Estimates, from a fitted model

# ML-estimated volume per atom [Å³]; ML-estimated total thermal conductivity [W m⁻¹ K⁻¹]; ML-estimated Debye temperature [kelvins]
Nd3Ag4Bi3S4O23 | 13.9, 0.91, 295
Ga₂In₄O₉ | 12.0, 10.9, 465
As₂C₂CaO₂ | 16.6, 3.11, 271
Mn₁₁Mo₂O₂₅Tl₂ | 11.7, 2.24, 400
As₃Ge₄ | 22, 5.9, 298
Er2Sn4S7 | 24, 0.81, 239
AlAuRu₂ | 14.3, 36.8, 315
Br₆I₈IrK₂Ti₂ | 36, 0.487, 112